Machine-learning estimates for real and hypothetical materials.

With ML-r2SCAN meta-GGA, we obtain for Mg5PtV12O36 (space group C2/m) a predicted electronic band gap of 0.82 eV.
With ML-HSE06 hybrid DFT, we obtain for Ba2ZnF6 (space group P21/c, monoclinic) an optical dielectric constant of 2.27.
With ML-r2SCAN meta-GGA, we obtain for Y13Cs11N2S23 (space group Pm, monoclinic) an optical dielectric constant calculated with r2SCAN of 4.66.
Calculations on a neutral vacancy on the zirconium sublattice (V(Zr)) in Zr7PbO16 (space group P1, triclinic) (μ_Zr at the Zr-rich limit) with ML-r2SCAN meta-GGA yield a formation enthalpy of 14.70 eV.
Calculations on Fe3Si(110) on top of Gd2Ti2O7(110) with ML-r2SCAN+rVV10 with HSE06 band edges (remark: this method failed a lab check; 4f levels left out) yield a Schottky barrier Φn of 0.75 eV.
With ML-RPBE, we obtain for ordered MgSn0.5Ge0.5As2 (100) (space group P21/c, monoclinic) a H adsorption energy (RPBE) of 0.34 eV.
Calculations on Ga2Fe3Rb3O3F12 (space group R32, rhombohedral) with ML-r2SCAN meta-GGA yield a formation energy from the elements of -2.68 eV per atom.
Calculations on an YRh2/Cd2SeTe(001) Schottky contact with ML-r2SCAN meta-GGA yield an interfacial energy of -0.06 J/m^2.
Calculations on the (0001) surface of Mo2WSe6 (space group P63/mmc) with ML-r2SCAN+rVV10 yield a VBM depth below vacuum of 5.36 eV.
With ML-r2SCAN+rVV10, we obtain for C10H13N5O4 (space group P21, monoclinic) an average electron effective mass of 9.0 m0.
Calculations on monolayer GaSe contacted by Bi(0001) with ML-r2SCAN+rVV10 yield a Wad (unrelaxed) of 0.23 J/m^2.
With ML-r2SCAN+rVV10, we obtain for Ca(111) on top of Pt2Si(100) (remark: this method failed a lab check) an interfacial cleavage energy of 3.01 J/m^2.
With ML-r2SCAN meta-GGA, we obtain for the (102) surface of SrLa2YFe (space group P4/mmm) a work function Φ of 2.76 eV.
Calculations on amorphous Sr0.8Hf0.2O1.2 in contact with monolayer MoTe2 with ML-r2SCAN with hybrid band edges (remark: a learned potential made the glass; this method failed a lab check) yield a conduction band discontinuity (Sr0.8Hf0.2O1.2 minus MoTe2) of 2.80 eV.
Calculations on PdTi16V7O40 (space group P-1) with ML-r2SCAN+U yield an average electron effective mass of 11.7 m0.
Calculations on amorphous Zr78B15Al7 with ML-r2SCAN meta-GGA (remark: a learned potential made the glass) yield a per-atom formation energy of -0.10 eV per atom.
With ML-r2SCAN+rVV10, we obtain for ThAg2Ba2Te5 (space group C2/m, monoclinic) an effective hole mass of 0.58 m0.
With ML-r2SCAN+rVV10, we obtain for ZrN(100)/NaMgAs(001) (remark: this method failed a lab check) a work of separation (WoS) of 0.58 J/m^2.
Calculations on Ga–Si–Sb–Te–S glass (27 at.% Ga, 13 at.% Si, 21 at.% Sb, 23 at.% Te and 16 at.% S) with an ML model of a learned potential yield a mass density (ρ) of 4.68 g/cm^3.
Calculations on the interface of Si0.5625Ge0.3125Sn0.125 with Ga0.0625In0.9375P, pseudomorphic on InAs0.9375P0.0625(001) with ML-HSE06 + SOC (remark: this method failed a lab check) yield a CBO (In0.9375Ga0.0625P − Si0.5625Ge0.3125Sn0.125) of 0.28 eV.
With ML-r2SCAN+rVV10, we obtain for Tm(10-10)/BaF2(111) (remark: this method failed a lab check) a work of separation (WoS) of 0.87 J/m^2.
Calculations on the crystalline WMo–amorphous ZrO2 interface, with 7 interfacial O atoms per nm² with ML-r2SCAN meta-GGA (remark: a learned potential made the glass; this method failed a lab check) yield a gate electrode EWF of 4.27 eV.
Calculations on P-42m AgIn5Se8(001) on P4/nmm SrTiN2(001) with ML-r2SCAN+rVV10 with HSE06 band edges yield a VBO (AgIn5Se8 − SrTiN2) of -1.42 eV.
With ML-r2SCAN meta-GGA, we obtain for Ba5Fe5Ga (space group P3m1) a predicted electronic band gap of 0.00 eV.
Calculations on amorphous GeP0.52S1.22 in contact with InGaAs2 with ML-r2SCAN with hybrid band edges (remark: a learned potential made the glass; this method failed a lab check) yield a conduction band discontinuity (Ge1S1.22P0.52 minus InGaAs2) of 1.95 eV.
With ML-r2SCAN meta-GGA, we obtain for Tl8Sc7LaAs16 (space group Immm, orthorhombic) a bulk elastic modulus of 61 GPa.
With ML-r2SCAN meta-GGA, we obtain for Sn–Ge–Te glass (15 at.% Sn, 18 at.% Ge and 67 at.% Te) (remark: a learned potential made the glass) a static relative permittivity εr of 36.5.
Calculations on TeZrBOx glass (Te:Zr:B = 54:26:20) with ML-r2SCAN+rVV10 (remark: a learned potential made the glass) yield a per-atom formation energy of -2.00 eV per atom.
With ML-r2SCAN+rVV10, we obtain for La–H glass (85 at.% La and 15 at.% H, mass density 2.167 g cm⁻³) (remark: a learned potential made the glass) a Young's modulus of 35.2 GPa.
Calculations on a neutral Pt vacancy in Ca3Pt2Sn3 (space group Cmcm) (Pt-rich) with ML-DFT (PBEsol) yield a formation enthalpy of 2.20 eV.
With ML-HSE06 hybrid DFT, we obtain for the (010) surface of PdSiSe3 (space group Cmmm) (from the bulk band edges) a VBM depth below vacuum of 6.10 eV.
Calculations on lithium substituting for strontium (Li(Sr)) in ordered Ba0.75Sr0.25O (space group Cmmm, orthorhombic) (growth conditions giving the lowest defect formation energy) with ML-r2SCAN with HSE06 band edges (remark: further charges may be stable) yield a formation energy with the Fermi level at midgap of 0.42 eV.